Crystal; Symmetry; Functional; ε_2 at 1 eV excluding the intraband (Drude) term
La2Au4SbSn3; P-4m2; ML-DFT (r2SCAN); 29.4